At the ML-DFT-r2SCAN level, amorphous Sb87La13 oxynitride with 15% N (remark: a learned potential made the glass) shows a form. energy of -1.72 eV per atom.

At the ML-DFT-r2SCAN level, amorphous Sb59Sr41 oxide (remark: a learned potential made the glass) shows a form. energy of -2.31 eV per atom.

At the ML-DFT-r2SCAN level, amorphous Al55Si45 oxynitride with 40% N (remark: a learned potential made the glass) shows a form. energy of -2.21 eV per atom.

According to ML-DFT-r2SCAN, melt-quenched amorphous Si0.89Ta0.11OxNy (N/(N+O) = 0.29) (remark: a learned potential made the glass) has a form. energy of -2.26 eV per atom.

According to ML-DFT-r2SCAN, melt-quenched amorphous Sr0.45Al0.25Ta0.16Si0.14O1.505 (remark: a learned potential made the glass) has a form. energy of -3.19 eV per atom.

According to ML-r²SCAN+D3, melt-quenched amorphous Ge32S15Se53 (remark: a learned potential made the glass) has a form. energy of -0.18 eV per atom.

According to ML-r²SCAN+D3, melt-quenched amorphous As20Sb16Se64 (remark: a learned potential made the glass) has a form. energy of -0.07 eV per atom.

At the ML-DFT-r2SCAN level, melt-quenched amorphous Si0.57Sc0.24Ti0.19OxNy (N/(N+O) = 0.09) (remark: a learned potential made the glass) shows a form. energy of -2.93 eV per atom.

At the ML-DFT-r2SCAN level, melt-quenched amorphous Si0.65Sc0.26La0.09OxNy (N/(N+O) = 0.37) (remark: a learned potential made the glass) shows a form. energy of -2.45 eV per atom.

At the ML-r²SCAN+D3 level, melt-quenched amorphous Ge20Se14Te66 (remark: a learned potential made the glass) shows a form. energy of 0.04 eV per atom.

According to ML-DFT-r2SCAN, amorphous Al43Mg33Si24 oxide (remark: a learned potential made the glass) has a form. energy of -3.01 eV per atom.

According to ML-r²SCAN+D3, melt-quenched amorphous As51Ge5S15Se29 (remark: a learned potential made the glass) has a form. energy of -0.02 eV per atom.

At the ML-DFT-r2SCAN level, amorphous Sr37Ta36Si27 oxynitride with 27% N (remark: a learned potential made the glass) shows a form. energy of -2.55 eV per atom.

At the ML-r²SCAN+D3 level, melt-quenched amorphous As23S59Si18 (remark: a learned potential made the glass) shows a form. energy of -0.37 eV per atom.

At the ML-r²SCAN+D3 level, melt-quenched amorphous As19Ga8S66Se7 (remark: a learned potential made the glass) shows a form. energy of -0.10 eV per atom.

At the ML-r²SCAN+D3 level, melt-quenched amorphous Se65Si17Te18 (remark: a learned potential made the glass) shows a form. energy of -0.16 eV per atom.